Machine-learning estimates, not calculations

Calculations on Pnnm PtGe2(010) on P63/mmc BaAgP(10-12) with ML-predicted r2SCAN+rVV10 (remark: this method failed a lab check: work of separation) yield a work per unit area to separate the interface into two free surfaces of 1.4 J/m².
With ML-predicted r2SCAN+rVV10, we obtain for a film of MgAl$_2$O$_4$ (100) on Ba$_3$V$_2$O$_8$ (01$\bar{1}$5) a work per unit area to separate the interface into two free surfaces of 1.6 J/m².
With ML-predicted r2SCAN+rVV10, we obtain for Fm-3m Pt(110) on Pnma LaInO3(110) (remark: this method failed a lab check: work of separation) a work per unit area to separate the interface into two free surfaces of 1.7 J/m².
Calculations on a film of PdCoO$_2$ (0001) on Hf$_3$Te$_2$ (001) with ML-predicted r2SCAN+rVV10 yield a work per unit area to separate the interface into two free surfaces of 2.2 J/m².
Calculations on P63/mcm Ti5Si3(10-10) on F-43m YNiSb(110) with ML-predicted r2SCAN+rVV10 (remark: this method failed a lab check: work of separation) yield a work per unit area to separate the interface into two free surfaces of 2.9 J/m².
Calculations on Cr(110) on MoSi2(101) (molybdenum disilicide structure) with ML-predicted r2SCAN+rVV10 (remark: this method has passed no lab check, and failed one on pairs that react) yield a reversible work per unit area to separate the interface into two free surfaces of 4.1 J/m².
With ML-predicted r2SCAN+rVV10, we obtain for I41/amd Mo2N(001) on Pm-3m TmAu(111) a work per unit area to separate the interface into two free surfaces of 2.9 J/m².
With ML-predicted r2SCAN+rVV10, we obtain for a film of Ti$_2$O$_3$ (11$\bar{2}$0) on Mg$_2$PN$_3$ (100) (remark: this method failed a lab check: work of separation) a work per unit area to separate the interface into two free surfaces of 1.2 J/m².
Calculations on I4/mmm Pt2Si(101) on P63/mmc NiSb(10-11) with ML-predicted r2SCAN+rVV10 yield a work per unit area to separate the interface into two free surfaces of 2.4 J/m².
With ML-predicted r2SCAN+rVV10, we obtain for a film of Pd$_3$Sn (110) on LaSF (001) (remark: this method failed a lab check: work of separation) a work per unit area to separate the interface into two free surfaces of 1.6 J/m².
Calculations on a Mo (110) coating on NaTaO$_3$ (010) with ML-predicted r2SCAN+rVV10 (remark: this method failed a lab check: a work of adhesion's change between two substrates) yield a reversible work per unit area to separate the interface into two free surfaces of 0.9 J/m².
With ML-predicted r2SCAN+rVV10, we obtain for a film of Cr (100) on KNiF$_3$ (100) (remark: this method failed a lab check: work of separation) a work per unit area to separate the interface into two free surfaces of 1 J/m².
Calculations on a film of RuAl (110) on Nb$_2$C (100) with ML-predicted r2SCAN+rVV10 yield a work per unit area to separate the interface into two free surfaces of 3.6 J/m².
With ML-predicted r2SCAN+rVV10, we obtain for a film of V$_2$C (010) on MgTe (10$\bar{1}$0) (remark: this method failed a lab check: work of separation) a work per unit area to separate the interface into two free surfaces of 1.7 J/m².
Calculations on Tl(0001) on BeAl2O4(100) (olivine structure) with ML-predicted r2SCAN+rVV10 (remark: this method failed a lab check: a work of adhesion's change between two substrates) yield a reversible work per unit area to separate the interface into two free surfaces of 0.9 J/m².
With ML-predicted r2SCAN+rVV10, we obtain for a film of Hf (0001) on cubic GaN (110) (remark: this method failed a lab check: work of separation) a work per unit area to separate the interface into two free surfaces of 3.6 J/m².
Calculations on a Ni (001) coating on brookite-structured TiO$_2$ (001) with ML-predicted r2SCAN+rVV10 (remark: this method failed a lab check: a work of adhesion's change between two substrates) yield a reversible work per unit area to separate the interface into two free surfaces of 1.8 J/m².
Calculations on a film of ZrN (100) on BaZrO$_3$ (100) with ML-predicted r2SCAN+rVV10 (remark: this method failed a lab check: work of separation) yield a work per unit area to separate the interface into two free surfaces of 1.4 J/m².
Calculations on a Ce (111) coating on ZnTiO$_3$ (10$\bar{1}$4) with ML-predicted r2SCAN+rVV10 (remark: this method failed a lab check: a work of adhesion's change between two substrates) yield a reversible work per unit area to separate the interface into two free surfaces of 2.5 J/m².
Calculations on a film of VB$_2$ (10$\bar{1}$1) on CaMg$_2$N$_2$ (10$\bar{1}$1) with ML-predicted r2SCAN+rVV10 (remark: this method failed a lab check: work of separation) yield a work per unit area to separate the interface into two free surfaces of 1.1 J/m².
With ML-predicted r2SCAN+rVV10, we obtain for P21/c Bi2O3(010) on Imma MgB7(011) a work per unit area to separate the interface into two free surfaces of 1.8 J/m².
Calculations on a film of Ag$_2$F (10$\bar{1}$0) on AuSn$_4$ (110) with ML-predicted r2SCAN+rVV10 yield a work per unit area to separate the interface into two free surfaces of 1.3 J/m².
With ML-predicted r2SCAN+rVV10, we obtain for P6/mmm LaZn5(10-10) on P-1 Nb2Se9(001) (remark: this method failed a lab check: work of separation) a work per unit area to separate the interface into two free surfaces of 2.3 J/m².
Calculations on a film of CuAl (001) on LaCuOS (102) with ML-predicted r2SCAN+rVV10 (remark: this method failed a lab check: work of separation) yield a work per unit area to separate the interface into two free surfaces of 1.7 J/m².